Surrogate-model predictions

hexagonal Zr₅Ge₃(101̄0)/orthorhombic CoGe₂(111) interface; ML-predicted r²SCAN+rVV10; work of separation: 3.23 J m⁻²
hexagonal Tm(0001)/zircon-type NbBO₄(110) interface; ML-predicted r²SCAN+rVV10 (remark: this method failed a lab check: work of separation); work of separation: 3.21 J m⁻²
RuAl(110) on TiSi-ended Ti5Si3(0001) (Mn5Si3 structure); ML-predicted r²SCAN+rVV10 (remark: this method has passed no lab check, and failed one on pairs that react); work of separation: 4.21 J m⁻²
rhombohedral LiPb(112̄0)/body-centered cubic Li(110) interface; ML-predicted r²SCAN+rVV10; work of separation: 1.3 J m⁻²
hexagonal Cd(101̄1)/cubic TaIr₃(100) interface; ML-predicted r²SCAN+rVV10; work of separation: 3.29 J m⁻²
Pb(001) on Ta2O5(100) (B-type pentoxide structure); ML-predicted r²SCAN+rVV10 (remark: this method failed a lab check: a work of adhesion's change between two substrates); work of separation: 0.43 J m⁻²
cubic CaS(100)/tetragonal SrTiN₂(001) interface; ML-predicted r²SCAN+rVV10; work of separation: 1.31 J m⁻²
R32 Ni3Se2(10-11) on P63mc InN(11-20); ML-predicted r²SCAN+rVV10 (remark: this method failed a lab check: work of separation); work of separation: 1.73 J m⁻²